compound  method  remark  elastic modulus (E) [GPa]
amorphous Al$_2$O$_3$-Ta$_2$O$_5$-SiO$_2$-La$_2$O$_3$ (35.5 mol% Ta$_2$O$_5$, 13.1 mol% SiO$_2$ and 5.6 mol% La$_2$O$_3$, balance Al$_2$O$_3$)  ML-r2SCAN+rVV10  a learned potential made the glass  107
amorphous Si43La37Ca20 oxide  ML-r2SCAN+rVV10  a learned potential made the glass  76
amorphous Zn46Sb44Ge10 oxide  ML-r2SCAN+rVV10  a learned potential made the glass  89
amorphous Ti$_{0.8}$Y$_{0.2}$O$_{1.9}$  ML-r2SCAN+rVV10  a learned potential made the glass  124
amorphous Se63Ti37 oxide  ML-r2SCAN+rVV10  a learned potential made the glass  52
amorphous Al$_{69}$B$_8$Ge$_9$Se$_{14}$  ML-r2SCAN+rVV10  a learned potential made the glass  78
amorphous ZrO$_2$-SiO$_2$-WO$_3$ (29 mol% SiO$_2$ and 11 mol% WO$_3$, balance ZrO$_2$)  ML-r2SCAN+rVV10  a learned potential made the glass  92
amorphous Hf65Mo21La14 oxynitride with 49% N  ML-r2SCAN+rVV10  a learned potential made the glass  138